# Properties predicted by machine learning (not calculations)

## MgBa2Si2O7 (P-421m)
ML-r2SCAN meta-GGA results
Debye temperature: 430 K

## lanthanum aluminum hafnium oxide (LaAlHfO) (P4/nmm)
ML-r2SCAN meta-GGA results
Debye temperature: 286 K

## Ca5Ba2As2Se6O19 (P21)
ML-r2SCAN+rVV10 results
Debye temperature: 318 K

## PuMn2Si2 (I4/mmm)
ML-r2SCAN meta-GGA results
Debye temperature: 387 K

## strontium barium telluride (Sr3BaTe4) (P4/mmm)
ML-r2SCAN+rVV10 results
Debye temperature: 207 K

## manganese iron arsenide (Mn2FeAs) (Cmmm)
ML-r2SCAN meta-GGA results
Debye temperature: 342 K

## CaRhBe (Aem2)
ML-r2SCAN meta-GGA results
Debye temperature: 348 K

## NiIrGe2 (Pmc21)
ML-r2SCAN meta-GGA results
Debye temperature: 363 K

## CuMgSbTe3 (P21/m)
ML-r2SCAN+rVV10 results
Debye temperature: 187 K

## technetium antimonide (Tc3Sb7) (Im-3m)
ML-r2SCAN meta-GGA results
Debye temperature: 321 K

## potassium indium oxide (KIn4O8) (I4/m)
ML-r2SCAN+U results
Debye temperature: 294 K

## Y-Ni-Al compound YNiAl (Cmcm)
ML-r2SCAN meta-GGA results
Debye temperature: 363 K

## Ti-Ta-Rh compound Ti3TaRh2 (Cmmm)
ML-r2SCAN meta-GGA results
Debye temperature: 372 K

## lutetium scandium tin arsenide (Lu5Sc5Sn2As3) (Cmme)
ML-r2SCAN+rVV10 results
Debye temperature: 306 K

## palladium zinc arsenide (Pd38Zn6As) (Amm2)
ML-r2SCAN meta-GGA results
Debye temperature: 270 K

## zirconium palladium sulfide (Zr2PdS2) (C2/m)
ML-r2SCAN meta-GGA results
Debye temperature: 323 K

## Mn18H14Br4N2O6 (P-1)
ML-r2SCAN+rVV10 results
Debye temperature: 301 K

## Y-Ta-Ga compound Y3TaGa7 (Cmcm)
ML-r2SCAN meta-GGA results
Debye temperature: 346 K

## samarium palladium silicide (SmPd2Si) (Pnma)
ML-r2SCAN meta-GGA results
Debye temperature: 287 K

## PdGeTe4 (P2/m)
ML-r2SCAN+rVV10 results
Debye temperature: 203 K

## Sr2AlTiO5 (Cc)
ML-r2SCAN+U results
Debye temperature: 507 K

## Pd2Zr6CN (P4/mmm)
ML-r2SCAN meta-GGA results
Debye temperature: 410 K

## Na-Ca-Cr-Pd compound Na10Ca6CrPd (I4/m)
ML-r2SCAN meta-GGA results
Debye temperature: 198 K

## calcium iron aluminum oxide (Ca2FeAlO5) (P1)
ML-r2SCAN+U results
Debye temperature: 623 K